Estimates, from a fitted model

Columns: ML-estimated α_L [10⁻⁶/K]; ML-estimated volume per atom V₀ [Å³ per atom]; ML-estimated characteristic Debye temperature [K]; ML-estimated bulk modulus [GPa]
P21/c AgH4C3O4: 25 10.14 265 19.1
PrFe2: 11 17.70 241 82
SnPb3O8: 4.4 13.19 344 159
Sc0.7Yb0.3BO3: 4.6 10.54 593 157
SrGa2GeSe6: 11 25.8 220 38.7
Pr4ReO8: 9 14.56 379 139
Ba2SiS2O2: 15 21.2 266 51
FeRhNiCr: 13 12.48 418 177
YbYTeO5: 8 14.34 365 95
Ba5Sr2Gd2ZnO11: 13 17.40 317 94
NaGe3NbO9: 6.2 13.90 412 63
Ba2YSbTe6: 15 35.3 176 35.5
LiPt1.88Pd0.12O4: 11 11.33 314 121
MnC2 (P6/mmm, no. 191): 9 9.82 548 134
Li4Ca3Ge4O13: 12 12.07 489 76
Rb2MgO2: 21 19.26 275 45.1